# Machine-learning estimates for real and hypothetical materials (not calculations)

Within ML-r²SCAN+rVV10, amorphous Sc21.1B14.5Si8.3O28N28 (remark: a learned potential made the glass) is found to have a density ρ of 3.13 g cm⁻³. Within ML-r²SCAN on a learned potential's paths, S migration by the interstitial mechanism in In2S3 (R-3c) (path: the easiest) is found to have a migration energy barrier of 0.41 eV.